Within ML-r2SCAN with HSE06 band edges, a vacancy on the Mg sublattice in rhombohedral Mg3V2O8 (R-3m, #166) (remark: further charges may be stable) is found to have an ε(0/1-) − Ev of 1.20 eV.
N on the O site in monoclinic LuTaO4 (C2/c, #15) was studied in ML-HSE06 (remark: further charges may be stable), where its ε(0/1-) − Ev equals 1.91 eV.
Within ML-r2SCAN+rVV10 with HSE06 band edges, Sn on the Sb site in orthorhombic Ca5Ga2Sb6 (Pbam, #55) (remark: further charges may be stable) is found to have an ε(0/1-) − Ev of 0.12 eV.
Within ML-HSE06, Fe on Mn's site in MgMn5Cr(PO4)6 (P1) (remark: further charges may be stable) is found to have an ε(0/1-) − Ev of 2.17 eV.